ML-RPBE predicts that the (111) surface plane of Ga<sub>5</sub>Si [P2/m] has a ΔE_H (RPBE) of 0.3 eV.
an ML model of a dielectric-dependent hybrid with spin–orbit coupling gives K0.5Ag0.5Nb0.5Sb0.5O3/NaNbO3 on LaScO3(001) (remark: this method failed a lab check) a valence band offset (K<sub>0.5</sub>Ag<sub>0.5</sub>Nb<sub>0.5</sub>Sb<sub>0.5</sub>O<sub>3</sub> relative to NaNbO<sub>3</sub>) of -0.1 eV.
ML-r2SCAN+rVV10 gives amorphous Hf73Ba27 oxide (remark: a learned potential made the glass) a ΔE<sub>form</sub> of -3.6 eV/atom.
ML-r2SCAN+rVV10 predicts that GeTa<sub>2</sub>SbS<sub>4</sub> [P-3m1] has a B<sub>0</sub> of 71 GPa.
ML-r2SCAN+rVV10 gives Ba2SrBeO4 [P-1] an electron effective mass of 0.9 mₑ.
ML-r2SCAN+rVV10 predicts that a Ni (001)/rock salt-structured LiCl (001) stack (remark: this method failed a lab check) has an interfacial work of separation of 0.6 J m-2.
ML-r2SCAN meta-GGA predicts that Zn<sub>2</sub>SnGeN<sub>4</sub> [I-4] (at T = 300 K) has a κ<sub>lat</sub> without phonon-isotope scattering of 52 W/m·K.
ML-HSE06 hybrid DFT gives K<sub>8</sub>NaAl<sub>4</sub>As<sub>7</sub> [P2<sub>1</sub>/m] an estimated bandgap of 1.9 eV.
an ML model of a calculation of effective masses (r2SCAN on HSE06+D3's structure, without spin-orbit coupling) gives Hg5Zn7S12 [C2] a ⟨m<sub>h</sub>*⟩ of 1.0 mₑ.
ML-r2SCAN meta-GGA predicts that the (100) surface plane of YPd<sub>4</sub>Zr<sub>4</sub> [P4<sub>2</sub>/nmc] has a surface energy per unit area of 1.6 J m-2.
ML-r2SCAN+D4 gives Na<sub>3</sub>SiTe<sub>3</sub>SeS [P-1] a shear modulus G of 9 GPa.
ML-HSE06 with spin–orbit coupling gives the interface of Zn<sub>0.0625</sub>Mg<sub>0.9375</sub>S with In<sub>0.125</sub>Al<sub>0.5</sub>Ga<sub>0.375</sub>As, pseudomorphic on ZnSe(001) (remark: this method failed a lab check) a valence band offset (Zn<sub>0.0625</sub>Mg<sub>0.9375</sub>S relative to In<sub>0.125</sub>Al<sub>0.5</sub>Ga<sub>0.375</sub>As) of -2.3 eV.
ML-r2SCAN meta-GGA predicts that Mg3Y2WO9 [P-3m1] has an electron effective mass of 2.1 mₑ.
ML-r2SCAN+D3 predicts that a-Si<sub>0.83</sub>Ga<sub>0.17</sub> (remark: a learned potential made the glass) has an estimated E<sub>g</sub> excluding tail states of 1.7 eV.
ML-DFT (PBEsol) gives Zr<sub>3</sub>FeSi<sub>3</sub> [C2/m] a ρ(300 K) of 79 micro-ohm cm.
ML-DD-RSH-CAM predicts that P at the Cr position in KCrZrS<sub>4</sub> [Pm] (remark: further charges may be stable) has a (+1/0) charge transition level above the VBM of 1.6 eV.
ML-r2SCAN meta-GGA gives BaSm<sub>2</sub>FeS<sub>5</sub> [Ibam] (at T = 300 K) a κ<sub>lat</sub> without phonon-isotope scattering of 1.2 W/m·K.
ML-r2SCAN meta-GGA gives the (101) surface of Cs3Au5In [Imma] a vacuum work function of 2.5 eV.
ML-r2SCAN meta-GGA gives a-Te<sub>0.68</sub>In<sub>0.2</sub>Sb<sub>0.12</sub> (remark: a learned potential made the glass) a zero-frequency dielectric constant of 32.
ML-r2SCAN meta-GGA predicts that amorphous Si52Y27Al21 oxide (remark: a learned potential made the glass) has an energy of formation per atom of -3.2 eV/atom.
ML-r2SCAN meta-GGA predicts that YAg<sub>3</sub>PdO<sub>4</sub> [C2] has an E<sub>f</sub> of -1.2 eV/atom.
ML-G0W0 with spin-orbit coupling predicts that In<sub>5</sub>As<sub>3</sub>S<sub>3</sub> [Pmm2] has an estimated bandgap of 1.2 eV.
ML-r2SCAN meta-GGA gives C7H11N3O5 [P21] an optical dielectric constant calculated with r2SCAN of 2.6.
ML-r2SCAN and HSE06 gives LiCa<sub>3</sub>OsO<sub>6</sub> [R-3c] a high-frequency dielectric constant ε<sub>∞</sub> of 4.1.